Learned estimates of DFT results for possibly hypothetical materials (not calculations).

When amorphous Si83Co17 oxynitride with 20% N is calculated with ML-r2SCAN+rVV10 (remark: a learned potential made the glass), the cation coordination number (mean) is 4.1.

We ran ML-r2SCAN+rVV10 on amorphous Ge70Sn30 oxide (remark: a learned potential made the glass) and found that its cation coordination number (mean) is 4.7.

We ran ML-r2SCAN+rVV10 on melt-quenched amorphous ZrO2-HfO2-Ta2O5 (molar ratio 71.3:22.3:6.4) (remark: a learned potential made the glass) and found that its cation coordination number (mean) is 6.5.

When melt-quenched amorphous MgO-TiO2-SiO2 (molar ratio 53:25:22) is calculated with ML-r2SCAN+rVV10 (remark: a learned potential made the glass), the cation coordination number (mean) is 4.9.

When melt-quenched amorphous Bi2O3-BaO-Al2O3 (molar ratio 62.7:30.5:6.8) is calculated with ML-r2SCAN+rVV10 (remark: a learned potential made the glass), the cation coordination number (mean) is 4.9.

We ran ML-r2SCAN+rVV10 on amorphous In51Al29Si20 oxide (remark: a learned potential made the glass) and found that its cation coordination number (mean) is 4.9.

When melt-quenched amorphous In2O3-SiO2-Y2O3 (molar ratio 40.6:43.8:15.6) is calculated with ML-r2SCAN+rVV10 (remark: a learned potential made the glass), the cation coordination number (mean) is 5.3.

When melt-quenched amorphous HfO2-Sc2O3-La2O3 (molar ratio 88.3:7.3:4.5) is calculated with ML-r2SCAN+rVV10 (remark: a learned potential made the glass), the cation coordination number (mean) is 6.4.

We ran ML-r2SCAN+rVV10 on amorphous Zr82Bi18 oxynitride with 24% N (remark: a learned potential made the glass) and found that its cation coordination number (mean) is 6.0.

We ran ML-r2SCAN+rVV10 on melt-quenched amorphous HfO2-Y2O3-Al2O3 (molar ratio 64.9:18.2:16.9) (remark: a learned potential made the glass) and found that its cation coordination number (mean) is 6.0.

We ran ML-r2SCAN+rVV10 on melt-quenched amorphous Sc2O3-HfO2-WO3 (molar ratio 32.5:43.7:23.8) (remark: a learned potential made the glass) and found that its cation coordination number (mean) is 6.0.

We ran ML-r2SCAN+rVV10 on melt-quenched amorphous HfO2-Al2O3-ZrO2 (molar ratio 71.6:23.5:4.9) (remark: a learned potential made the glass) and found that its cation coordination number (mean) is 5.8.

When melt-quenched amorphous Hf0.76Mg0.16Si0.08O0.74N0.74 is calculated with ML-r2SCAN+rVV10 (remark: a learned potential made the glass), the cation coordination number (mean) is 5.5.

When melt-quenched amorphous Ga2O3-SrO-GeO2 (molar ratio 37:52.1:11) is calculated with ML-r2SCAN+rVV10 (remark: a learned potential made the glass), the cation coordination number (mean) is 5.1.

We ran ML-r2SCAN+rVV10 on amorphous Sc53Hf41Si6 oxide (remark: a learned potential made the glass) and found that its cation coordination number (mean) is 6.0.

When amorphous Zr53Au47 oxide is calculated with ML-r2SCAN+rVV10 (remark: a learned potential made the glass), the cation coordination number (mean) is 5.7.